ML-r²SCAN gives LiSmS2 [C2/m] an isotopically pure average lattice thermal conductivity at 300 K (r2SCAN, BTE) of 2.3 W/m-K. ML-r²SCAN+U+rVV10 gives TlYVCl6 [Cc] an E_form of -2.0 eV atom⁻¹. ML-r²SCAN+U and HSE06 gives monoclinic CoMnP2O7 [C2, monoclinic] an εs of 11. ML-r²SCAN+rVV10 with HSE06 band edges gives trirutile Bi2MgO6(110)/rhombohedral RbLaSe2(0001), lattice match 2 a VBO (film − the substrate) of -1.5 eV.